# Neural-network predictions for real and hypothetical materials (not simulated directly)

With ML-r²SCAN shifted to the HSE06 gap, we obtain for Ta₂La₃N₅Se₂ [I4/mmm, No. 139] a direct absorption edge (α = 1 μm⁻¹) of 0.97 eV.